Estimates for ideal, clean interfaces

- Fm-3m LaBi(100) on Fm-3m Mg2Sn(110): ML-estimated r²SCAN+rVV10 (remark: this method failed a lab check: work of separation) ideal work of separation 1.1 J/m²
- orthorhombic Nb₂B₃ (010)/orthorhombic Nb₃B₄ (001) junction: ML-estimated r²SCAN+rVV10 ideal work of separation 6.77 J/m²
- orthorhombic FeAl₃Si₂ (001)/cubic PdCu₃ (100) junction: ML-estimated r²SCAN+rVV10 ideal work of separation 3.76 J/m²
- orthorhombic ScGe (001)/MAX-phase Zr₂InN (0001) junction: ML-estimated r²SCAN+rVV10 ideal work of separation 2.82 J/m²
- P63/m Ti3Se4(10-10) on P-3m1 PtSe2(0001): ML-estimated r²SCAN+rVV10 ideal work of separation 0.93 J/m²
- α-CaF₂ (111)/trigonal ZrSe₂ (0001) junction: ML-estimated r²SCAN+rVV10 ideal work of separation 0.28 J/m²
- hexagonal Hf (101̄1)/hexagonal Mg (101̄0) junction: ML-estimated r²SCAN+rVV10 ideal work of separation 2.37 J/m²
- rock-salt NbN (100)/hexagonal Sm (0001) junction: ML-estimated r²SCAN+rVV10 ideal work of separation 2.41 J/m²
- cubic TiPtGe (110)/tetragonal Cu₂CdGeSe₄ (103) junction: ML-estimated r²SCAN+rVV10 ideal work of separation 1.79 J/m²
- Mg(0001) on Ru-ended RuSi(111) (caesium chloride structure): ML-estimated r²SCAN+rVV10 (remark: this method has passed no lab check, and failed one on pairs that react) ideal work of separation 2.72 J/m²
- I-42d MgSiAs2(110) on Fm-3m Rb2O(111): ML-estimated r²SCAN+rVV10 ideal work of separation 0.42 J/m²
- FeSi-type PdGa (100)/cubic TiIr₃ (100) junction: ML-estimated r²SCAN+rVV10 ideal work of separation 3.69 J/m²
- R-3m PdCoO2(01-12) on R3m CsGeI3(11-20): ML-estimated r²SCAN+rVV10 (remark: this method failed a lab check: work of separation) ideal work of separation 0.52 J/m²
- tetragonal Ba₂Nb₅O₉ (001)/orthorhombic ZrGe₂ (010) junction: ML-estimated r²SCAN+rVV10 ideal work of separation 1.76 J/m²
- trigonal Sb₂Te (0001)/hexagonal Li₃P (101̄0) junction: ML-estimated r²SCAN+rVV10 (remark: this method failed a lab check: work of separation) ideal work of separation 0.39 J/m²
- cubic LuMg (100)/cubic PbTiO₃ (100) junction: ML-estimated r²SCAN+rVV10 (remark: this method failed a lab check: work of separation) ideal work of separation 3.02 J/m²
- hexagonal Re (101̄1)/cubic MgPd (110) junction: ML-estimated r²SCAN+rVV10 ideal work of separation 3.66 J/m²
- orthorhombic Ca₃SiO (001)/rhombohedral SrCN₂ (011̄2) junction: ML-estimated r²SCAN+rVV10 ideal work of separation 0.91 J/m²
- Pnma NiSi(111) on R-3 CaMgC2O6(21-34): ML-estimated r²SCAN+rVV10 (remark: this method failed a lab check: work of separation) ideal work of separation 0.99 J/m²
- zircon-type CaCrO₄ (110)/orthorhombic Al₄CO₄ (110) junction: ML-estimated r²SCAN+rVV10 ideal work of separation 1.14 J/m²
- I4/mmm TiAl3(112) on I41/amd Sn(101): ML-estimated r²SCAN+rVV10 ideal work of separation 1.67 J/m²
- orthorhombic IrSi (011)/D019 Ti₃Al (101̄0) junction: ML-estimated r²SCAN+rVV10 ideal work of separation 4.07 J/m²
- rhombohedral Sb (0001)/rhombohedral TlSbTe₂ (0001) junction: ML-estimated r²SCAN+rVV10 (remark: this method failed a lab check: work of separation) ideal work of separation 0.38 J/m²
- P63/mmc Ru(10-10) on P3121 Te(10-10): ML-estimated r²SCAN+rVV10 (remark: this method failed a lab check: work of separation) ideal work of separation 2.84 J/m²